Task: estimate the ML-r2SCAN result for amorphous Si0.56Y0.19B0.18Al0.07O0.85N0.62 (remark: a learned potential made the glass).
Answer: static dielectric constant 8.7

Task: estimate the ML-r²SCAN with HSE06's shift result for amorphous Si53Al31B16 oxynitride with 42% N (remark: a learned potential made the glass; this method failed a lab check).
Answer: predicted Tauc gap 5.26 eV

Q: What does ML-r2SCAN give for Li2Ca2Pd2H (P-4m2)?
A: The bulk modulus is 45.2 GPa.

Q: What does ML-r2SCAN give for the (010) surface of MgHgSi2P4 (P2/c)?
A: The ionization potential is 5.50 eV.

Q: What does ML-r2SCAN give for ScSi2Ir9 (P4/mmm)?
A: The plasma frequency is 4.51 eV.

Q: What does ML-r2SCAN give for amorphous Fe91Hf6C3 (remark: a learned potential made the glass; the modulus is about 15% above a fully relaxed glass's)?
A: The Young's modulus is 142 GPa.

Task: estimate the ML-HSE06 result for RbK(NO3)2 (C2/c).
Answer: predicted band gap 5.22 eV

Task: estimate the ML-HSE06 result for LaIn2Sn2P3O15 (P-1).
Answer: predicted band gap 4.00 eV